Machine-learning estimates, not calculations

* zircon, ZrSiO4, As_O substitution paired with a titanium atom occupying a silicon site: ML-HSE06 binding energy (positive if they attract) (Fermi level at the valence band's top) 1.02 eV
* HfZrO4 (Pc), extra Na atom between lattice sites paired with Al on the Zr sublattice at nearest-neighbour distance, an ordered alloy: ML-estimated HSE06 neutral complex dissociation energy 5.18 eV
* silicon, aluminum atom occupying a silicon site next to a lithium atom occupying a silicon site: surrogate HSE06 association energy for Al_Si(-1) + Li_Si(+1) → Al_Si–Li_Si(0) 1.25 eV
* 4H-SiC, pair made of an aluminum-on-carbon substitution and a vanadium-on-silicon substitution: ML-DFT-HSE06 binding energy Eb (neutral defects, positive = bound) 1.46 eV
* bixbyite Sc2O3, one Ga atom in place of a host Sc atom next to a single Al atom replacing Sc: estimated HSE06 Fermi-level-dependent binding energy at the conduction band's bottom 0.19 eV
* zinc-blende GaP (F-43m), complex of carbon replacing a phosphorus atom and silicon at a gallium site: ML-predicted HSE06 energy gain upon C_P(-1) + Si_Ga(+1) → C_P–Si_Ga(0) 0.61 eV
* fluorite CaF2, Hf on Ca's site next to W on Ca's site: surrogate HSE06 complex binding energy, Hf_Ca(+1) + W_Ca(0) → Hf_Ca–W_Ca(+1) 0.95 eV
* monoclinic HfO2, In_Hf-V_Hf complex: surrogate HSE06 binding energy (positive if they attract) (In_Hf(-1) + v_Hf(0) → In_Hf–v_Hf(-1)) 0.23 eV
* monoclinic ZrO2 (P21/c), nearest-neighbor pair of a nitrogen atom occupying an oxygen site and an In_Zr substitution: ML-HSE06 E_B (neutral) 1.95 eV
* β-Ga2O3, Mo on Ga's site next to Y on Ga's site: estimated HSE06 binding energy of the pair in charge state +3 0.02 eV
* germanium, first-neighbour pair formed by substitutional Sb on the Ge site and the Mg_Ge substitutional defect: estimated HSE06 energy lowering upon pairing, Mg_Ge(-2) + Sb_Ge(+1) → Mg_Ge–Sb_Ge(-1) 0.81 eV
* wurtzite AlN, nearest-neighbor pair of a lithium interstitial and zinc on the aluminum site: ML-estimated HSE06 neutral complex dissociation energy 5.6 eV
* α-quartz SiO2, vacancy of O next to interstitial K: surrogate HSE06 binding energy of the neutral pair 1.57 eV
* wurtzite GaN (P63mc), substitutional Sn on the Ga sublattice next to a N_i interstitial: surrogate HSE06 neutral binding energy 1.28 eV
* CuAu-I ordered InGaAs2, nearest-neighbor pair of a Nb atom occupying an In site and a Cd_Ga substitution, an ordered alloy: estimated HSE06 pair binding energy for a Fermi level at mid-gap 0.57 eV
* α-Al2O3 (R-3c), 1NN complex of the Hf_Al substitutional defect with the Sn_Al substitutional defect: ML-estimated HSE06 pair binding energy (Hf_Al(+1) + Sn_Al(-1) → Hf_Al–Sn_Al(0)) 1.55 eV
* zinc-blende SiGe, complex of zinc substituting for silicon and an extra, interstitial oxygen atom, an ordered alloy: ML-estimated HSE06 binding energy (positive if they attract) (Zn_Si(-2) + O_i(0) → Zn_Si–O_i(-2)) 0 eV
* MgO (Fm-3m), B occupying one Mg site adjacent to Sr on the Mg sublattice: surrogate HSE06 charge-conserving binding energy for B_Mg(-1) + Sr_Mg(0) → B_Mg–Sr_Mg(-1) 0.72 eV
* C (Fd-3m), B_C-Cr_i complex: ML-predicted HSE06 binding energy of the pair in charge state -1 0.57 eV
* rutile GeO2, Fe_Ge-Zr_Ge pair: ML-estimated HSE06 energy gain upon Fe_Ge(+1) + Zr_Ge(0) → Fe_Ge–Zr_Ge(+1) 0.24 eV
* rutile SnO2, Mg occupying one Sn site paired with the Nb_Sn substitutional defect at nearest-neighbour distance: ML-predicted HSE06 binding energy (positive if they attract) (Mg_Sn(-1) + Nb_Sn(+1) → Mg_Sn–Nb_Sn(0)) 1 eV
* zincite (ZnO), Sn substituting for Zn with substitutional Ti on the Zn site as its nearest neighbour: ML-estimated HSE06 binding energy of the complex formed via Sn_Zn(+1) + Ti_Zn(+1) → Sn_Zn–Ti_Zn(+2) 0.05 eV
* bulk 2H-WSe2, F_Se-Sc_W pair: ML-predicted HSE06 energy gain upon F_Se(+1) + Sc_W(-2) → F_Se–Sc_W(-1) 1.98 eV
* bixbyite In2O3 (Ia-3), Mg_In substitutional defect with Y substituting for In as its nearest neighbour: surrogate HSE06 binding energy of the complex formed via Mg_In(0) + Y_In(0) → Mg_In–Y_In(0) 0.1 eV